Estimated by a model fitted to DFT

## monoclinic hafnium oxide, Hf-site Y paired with Hf-site In (YHf–InHf)
surrogate HSE06 results
binding energy of the complex (energy cost of separating the pair) for In_Hf^1- + Y_Hf^1- → (In_Hf-Y_Hf)^2-: -0.15 eV

## 3C-silicon carbide [F-43m, #216], Si-site Zn paired with C-site B (ZnSi–BC)
ML-HSE06 results
binding energy of the complex (energy cost of separating the pair) for neutral pair from neutral constituents: 1.51 eV

## aluminum nitride, Al-site W paired with Al-site Li (WAl–LiAl)
ML-predicted HSE06 results
binding energy of the complex (energy cost of separating the pair) for Li_Al^2- + W_Al^2+ → (Li_Al-W_Al)^0: 2.24 eV

## germanium, P substitutional paired with a Cl substitutional (PGe–ClGe)
estimated HSE06 results
binding energy of the complex (energy cost of separating the pair) for Cl_Ge^1- + P_Ge^1+ → (Cl_Ge-P_Ge)^0: 1.29 eV

## α-alumina [R-3c, #167], Al-site Ta paired with Al-site C (TaAl–CAl)
surrogate HSE06 results
binding energy of the complex (energy cost of separating the pair) for C_Al^0 + Ta_Al^1+ → (C_Al-Ta_Al)^1+: 2.35 eV

## A-type lanthanum oxide, O-site N paired with La-site Ge (NO–GeLa)
ML-HSE06 results
binding energy of the complex (energy cost of separating the pair) for Ge_La^1+ + N_O^1- → (Ge_La-N_O)^0: 0.93 eV

## beta-gallium oxide [C2/m, #12], Ga-site Sr paired with O-site Cl (SrGa–ClO)
ML-HSE06 results
binding energy of the complex (energy cost of separating the pair) for EF = Ev + Eg/2: 0.53 eV

## zinc oxide, Li interstitial paired with O-site Se (Li_i–Se_O)
estimated HSE06 results
binding energy of the complex (energy cost of separating the pair) for neutral pair from neutral constituents: 0.16 eV

## zinc-blende GaAs [F-43m], B on Ga's site next to interstitial Cl
ML-estimated HSE06 results
binding energy of the complex (energy cost of separating the pair) for B_Ga^0 + Cl_i^1+ → (B_Ga-Cl_i)^1+: 0.42 eV

## gallium nitride, Cr interstitial paired with a Co interstitial (Cr_i–Co_i)
surrogate HSE06 results
binding energy of the complex (energy cost of separating the pair) for Co_i^1+ + Cr_i^1+ → (Co_i-Cr_i)^2+: 0.01 eV

## ordered Hf0.5Zr0.5O2 [Pc, #7], O-site N paired with Zr-site Ag (NO–AgZr), ordered mixed crystal
estimated HSE06 results
binding energy of the complex (energy cost of separating the pair) for Ag_Zr^2- + N_O^3+ → (Ag_Zr-N_O)^1+: 2.98 eV

## silicon, vanadium interstitial paired with a Fe interstitial
ML-estimated HSE06 results
binding energy of the complex (energy cost of separating the pair) for Fe_i^0 + vanadium_i^0 → (Fe_i-vanadium_i)^0: 0.74 eV

## rutile tin dioxide, Sn-site Zn paired with O-site C (ZnSn–CO)
ML-HSE06 results
binding energy of the complex (energy cost of separating the pair) for C_O^4+ + Zn_Sn^2- → (C_O-Zn_Sn)^2+: 4.84 eV